These calculated values have been blurred a little, so none is exact

wurtzite GaN, Mg_Ga-Sc_Ga complex / approximate HSE06 / energy lowering upon pairing, Mg_Ga(-1) + Sc_Ga(0) → Mg_Ga–Sc_Ga(-1): 0.08 eV
bixbyite In2O3 (space group Ia-3), substitutional Hf on the In site adjacent to Hf at a site normally held by In / approximate HSE06 / defect-pair binding energy for Hf_In(+1) + Hf_In(+1) → Hf_In–Hf_In(+2): -0.15 eV
alpha-quartz SiO2 (space group P3221), N in place of one O atom paired with a H_i interstitial / approximate HSE06 / binding energy (positive if they attract) (between neutral defects): 5.85 eV
rutile TiO2, F_O-V_Ti complex / approximate HSE06 (remark: sensitive to the host's soft mode; F_O–v_Ti(+2) can rearrange into a lower defect; the host may rearrange around F_O–v_Ti(+2); a lower state of F_O–v_Ti(+2) may be missing; F_O–v_Ti can rearrange into a lower defect; the host may rearrange around v_Ti(0)) / stabilization energy of the pair in F_O(+1) + v_Ti(0) + h⁺ → F_O–v_Ti(+2): 0.62 eV
bixbyite Y2O3, F substituting for O paired with a H interstitial / approximate HSE06 / fixed-charge binding energy for F_O(-1) + H_i(-1) → F_O–H_i(-2): -0.51 eV
cubic Sc2O3, F on O's site next to F on O's site / approximate HSE06 / stabilization energy of the pair in F_O(-1) + F_O(0) → F_O–F_O(-1): 0.4 eV
corundum (Al2O3), Ge on Al's site next to Mg on Al's site / approximate HSE06 (remark: some electrons of Ge_Al–Mg_Al(-3) may be the host's own) / binding energy of the -3 complex: -1.19 eV
zinc-blende InP (space group F-43m), complex of substitutional Se on the P sublattice and the In vacancy / approximate HSE06 (remark: Se_P–v_In can rearrange into a lower defect; v_In can rearrange into a lower defect) / binding energy evaluated at the conduction band's bottom: 1.45 eV
3C-SiC (space group F-43m), H_i-H_i complex / approximate HSE06 / binding energy for all-neutral constituents: 2.14 eV
o-HfO2 (space group Pca21), one N atom in place of a host O atom with Ta substituting for Hf as its nearest neighbour / approximate HSE06 / pair binding energy for a Fermi level at mid-gap: 0.2 eV
monoclinic ZrO2 (space group P21/c), F interstitial beside a Nb_Zr substitution / approximate HSE06 (remark: Nb_Zr–F_i can rearrange into a lower defect; the host may rearrange around F_i(0); F_i can rearrange into a lower defect) / charge-neutral pair binding energy: 3.01 eV
zinc-blende GaAs, one Si atom in place of a host Ga atom adjacent to one N atom in place of a host As atom / approximate HSE06 / neutral binding energy: -0.08 eV